A fitted model's guesses for materials that may not exist

When cubic VH₂(111) on a tetragonal WO₃(001) substrate is calculated with ML-r²SCAN+rVV10 (remark: this method failed a lab check), the W_sep is 0.90 J/m^2.
When a (101)-oriented CoVTa surface in Imma is calculated with ML-r²SCAN, the surface energy σ is 3.14 J/m^2.
When a film of fcc Pt(110) on α-SeO₂(100) is calculated with ML-r²SCAN+rVV10 with HSE06 band edges (remark: this method failed a lab check), the electron injection barrier is 1.48 eV.
When a B interstitial defect (Bᵢ) in SnIn₂MgAs₄ in I-42m is calculated with an ML model of the study of a defect (r²SCAN+rVV10, against HSE06's band edges) (remark: further charges may be stable), the defect formation energy at mid-gap under the most favorable growth conditions is 3.69 eV.
We ran ML-r²SCAN on a learned potential's paths on migration of the O vacancy in Ti₉Si₂O₂₀ in Cmcm (ion charge: -2, path: the easiest) and found that its diffusion barrier is 1.08 eV.
When amorphous Sn50In50 oxide is calculated with ML-r²SCAN (remark: a learned potential made the glass), the ε(0) is 15.5.
When TcMn₃Sc₄O₁₄ in C2/c is calculated with ML-r²SCAN+U, the electron effective mass is 2.66 m0.
We ran ML-r²SCAN+rVV10 on SnGeTeSe in Pmn21 and found that its predicted band gap Eg is 0.52 eV.
When Mo₂₃Nb₁₀Pd₆₇ metallic glass is calculated with ML-r²SCAN (remark: a learned potential made the glass), the density is 10.33 g/cm3.
We ran ML-r²SCAN on SnCoMn in Cmcm and found that its bulk modulus K is 105 GPa.
When amorphous As23Si8Te31Se38 is calculated with ML-r²SCAN+rVV10 (remark: a learned potential made the glass), the density is 4.63 g/cm3.
When a (001)-oriented Pd₈TiGe₂ surface in C2/m is calculated with ML-r²SCAN, the surface energy σ is 1.36 J/m^2.
When In0.1875Al0.6875Ga0.125As0.5Sb0.5/In0.25Al0.75As0.875Sb0.125 on In0.4375Ga0.5625As(001) is calculated with ML-HSE06 + SOC (remark: this method failed a lab check), the electron barrier from In₀.₁₈₇₅Al₀.₆₈₇₅Ga₀.₁₂₅As₀.₅Sb₀.₅ into In₀.₂₅Al₀.₇₅As₀.₈₇₅Sb₀.₁₂₅ is -0.14 eV.
When Y incorporated on the Sr sublattice (Y_Sr) in Sr(NO₃)₂ (strontium nitrate) in Pa-3 is calculated with ML-r²SCAN with HSE06 band edges (remark: further charges may be stable), the transition level ε(0/+1) measured from the VBM is 4.33 eV.
When C2/c CaAl4O7(110) on P4/nmm PbClF(001), fit 2 is calculated with ML-r²SCAN+rVV10 with HSE06 band edges, the hole barrier from CaAl₄O₇ into PbClF is 0.12 eV.
When N incorporated on the S sublattice (N_S) in ordered CdSe₀.₅S₀.₅ in P-4m2 (at the allowed chemical potentials that minimize its formation energy) is calculated with ML-r²SCAN+rVV10 with HSE06 band edges (remark: further charges may be stable), the defect formation energy at mid-gap is 3.03 eV.